Estimated by a model fitted to DFT

Calculations on LaRh₂(110) deposited on Co₂Si(100) with ML-estimated r2SCAN+rVV10 yield a work of separation (WoS) of 3.95 J m⁻².